{"formula": "BaUGe2O8", "sg": "Cmcm", "xc": "ML-r²SCAN shifted to the HSE06 gap", "refractive index at 589 nm for light polarized along c": 1.86}
{"formula": "orthorhombic Y2Te2Se", "sg": "Ibam, #72", "xc": "ML-r²SCAN+rVV10 shifted to the HSE06 gap", "refractive index at 589 nm for light polarized along c": 3.34}